Estimated by a model fitted to DFT

Within ML-predicted DFT-HSE06, the complex formed by a vacant Ga site and the Cl interstitial in zinc-blende GaP (F4̄3m) is found to have a binding energy Eb (neutral defects, positive means attraction) of 2.72 eV.